Machine-learning estimates, not calculations

ML-predicted r2SCAN+rVV10 run on tungsten diboride (0001) deposited on NbRu(111) finished: W_sep = 5.1 J/m2
ML-predicted r2SCAN+rVV10 run on Fm-3m GeTe(111) on Fm-3m Cs2PtCl6(111) finished: W_sep = 0.2 J/m2
ML-predicted r2SCAN+rVV10 run on niobium(100) deposited on Ti₆O(10-10) finished: W_sep = 4 J/m2
ML-predicted r2SCAN+rVV10 run on tantalum arsenide (001) deposited on Sr₂PdO₃(001) (remark: this method failed a lab check: work of separation) finished: W_sep = 2.2 J/m2
ML-predicted r2SCAN+rVV10 run on lanthanum phosphide (100) deposited on strontium titanate (100) finished: W_sep = 1 J/m2
ML-predicted r2SCAN+rVV10 run on lead(111) on top of platinum silicide (011) (remark: this method has passed no lab check, and failed one on pairs that react) finished: W_sep = 1.3 J/m2
ML-predicted r2SCAN+rVV10 run on BaAg₂(011) deposited on IrGe(011) finished: W_sep = 2 J/m2
ML-predicted r2SCAN+rVV10 run on Hf₃Si₂(110) deposited on copper indium diselenide (110) (remark: this method failed a lab check: work of separation) finished: W_sep = 2.8 J/m2
ML-predicted r2SCAN+rVV10 run on yttrium dodecaboride (110) deposited on YbHg(110) finished: W_sep = 3 J/m2
ML-predicted r2SCAN+rVV10 run on lanthanum tristannide (100) deposited on lead(110) finished: W_sep = 1.2 J/m2
ML-predicted r2SCAN+rVV10 run on indium disilicate (010) deposited on tin dioxide (100) finished: W_sep = 1 J/m2
ML-predicted r2SCAN+rVV10 run on yttrium sesquicarbide (100) deposited on NbAu₂(11-20) finished: W_sep = 2.7 J/m2
ML-predicted r2SCAN+rVV10 run on Pm-3m Cu3Au(100) on Ibam Ba2ZnBi2(010) (remark: this method failed a lab check: work of separation) finished: W_sep = 1.4 J/m2
ML-predicted r2SCAN+rVV10 run on Os(0001) on Re-ended ReB2(0001) (rhenium diboride structure) (remark: this method has passed no lab check, and failed one on pairs that react) finished: W_sep = 6.7 J/m2
ML-predicted r2SCAN+rVV10 run on Pm-3n Mo3Ga(100) on P2/c ScTaO4(11-1) (remark: this method failed a lab check: work of separation) finished: W_sep = 1.5 J/m2
ML-predicted r2SCAN+rVV10 run on arsenic telluride (001) deposited on RbYS₂(0001) finished: W_sep = 0.3 J/m2